| Compound | Method | Result |
|---|---|---|
| film of ScNiSb(110) (F-43m) on YOF(0001) (R-3m) | ML-r2SCAN+rVV10 with HSE06 band edges | VBO (ScNiSb relative to YOF) 4.79 eV |
| P63mc CdSe(11-20) on Pnma La2TiO5(100) | ML-r2SCAN+rVV10 with HSE06 band edges | VBO (CdSe relative to La2TiO5) 1.60 eV |
| film of AlSb(110) (F-43m) on BaZnOS(011) (Cmcm) | ML-r2SCAN+rVV10 with HSE06 band edges | VBO (AlSb relative to BaZnOS) 1.32 eV |
| P-43m Cu3VSe4(100) on Fd-3m Si(110), fit 4 | ML-r2SCAN+rVV10 with HSE06 band edges | VBO (Cu3VSe4 relative to Si) -0.26 eV |
| P-4m2 AlGaAs2(100) [zincblende (110)] on Fm-3m SrS(100) | ML-r2SCAN+rVV10 with HSE06 band edges | VBO (AlGaAs2 relative to SrS) 1.40 eV |
| C2/c Bi2Se3O10(11-1) on P-3m1 Pd3P2S8(0001) | ML-r2SCAN+rVV10 with HSE06 band edges | VBO (Bi2Se3O10 relative to Pd3P2S8) -0.56 eV |
| Pbca PdS2(001) on I-42d ZnGeAs2(100) | ML-r2SCAN+rVV10 with HSE06 band edges | VBO (PdS2 relative to ZnGeAs2) -0.25 eV |
| P3121 BiPO4(0001) on Fd-3m ZnRh2O4(111) | ML-r2SCAN+rVV10 with HSE06 band edges | VBO (BiPO4 relative to ZnRh2O4) -1.47 eV |
| Pnna GeAsSe(001) on Pm-3m LaAlO3(100) | ML-r2SCAN+rVV10 with HSE06 band edges | VBO (GeAsSe relative to LaAlO3) 0.32 eV |
| I-42m Cu2HgGeS4(103) on Fdd2 Sr3As4(110) | ML-r2SCAN+rVV10 with HSE06 band edges | VBO (Cu2HgGeS4 relative to Sr3As4) -0.35 eV |
| Fm-3m CaTe(100) on P63/mmc InGaO3(10-12) | ML-r2SCAN+rVV10 with HSE06 band edges | VBO (CaTe relative to InGaO3) 3.31 eV |
| P42/mnm MgF2(110) on P63/mmc MoSe2(0001) | ML-r2SCAN+rVV10 with HSE06 band edges | VBO (MgF2 relative to MoSe2) -6.06 eV |